# Properties predicted by machine learning for materials that may not exist (not calculations)

Formula  Functional  Specific interface energy γ_i [J m⁻²]
Ni3B/In2AsP(001) stack  ML-DFT-r2SCAN  0.85
TiZn3 on ZnO(0001)  ML-DFT-r2SCAN  -1.06
V3Ge/4H-SiC(0001) stack  ML-DFT-r2SCAN  1.91
Pt3Pb on Ge(111)  ML-DFT-r2SCAN  -1.08
PdSn3 on Ge(001)  ML-DFT-r2SCAN  0.62
NbPtSi on BeTe(001)  ML-DFT-r2SCAN  1.47
V5Si3/GaN(0001) stack  ML-DFT-r2SCAN  2.19
TiN/Si(001) stack  ML-DFT-r2SCAN  2.00
Co/GaN(000-1) stack  ML-DFT-r2SCAN  2.75
ZrAl3/InP(001) stack  ML-DFT-r2SCAN  0.64
Pd2Ga/AlN(000-1) stack  ML-DFT-r2SCAN  2.17
Pd/CdSe(10-10) stack  ML-DFT-r2SCAN  0.49
Hf2Cu/AlGaAs2(001) stack  ML-DFT-r2SCAN  0.09
TiPdGe/InP(001) stack  ML-DFT-r2SCAN  0.46
ScPd/β-Ga2O3(010) stack  ML-DFT-r2SCAN  -2.46
ScB2 on SiGe(110)  ML-DFT-r2SCAN  1.17
LaNi3 on InP(110)  ML-DFT-r2SCAN  -1.35
V3Sn/diamond(001) stack  ML-DFT-r2SCAN  3.39
Cr3Ga/ZnSe(001) stack  ML-DFT-r2SCAN  1.65
Pd3B/Ga2AsP(110) stack  ML-DFT-r2SCAN  0.34
Sc/3C-SiC(001) stack  ML-DFT-r2SCAN  0.21
CuAl2 on CdSe(000-1)  ML-DFT-r2SCAN  0.40
Os/ZnO(000-1) stack  ML-DFT-r2SCAN  2.90
Zr3Si2/BAs(001) stack  ML-DFT-r2SCAN  0.64